- Mn21Ni7C4 in I4mm, C migration by the vacancy mechanism, path: the easiest: ML-r2SCAN on a learned potential's paths migration barrier 2.03 eV